# Properties predicted by machine learning for materials that may not exist

[ML-DFT-HSE06] tetragonal CsAs₄F₁₃ (I4̄, No. 82): predicted band gap = 6.9 eV
[ML-r²SCAN and r²SCAN+rVV10] rhombohedral BiH₂PbO₂ (R3̄m, No. 166): electronic permittivity = 6.9